crystal, symmetry, method, lattice vibrational free energy at 200 K [meV per atom]
ZnSnGe2O6, C2/c, ML-r2SCAN, 50.9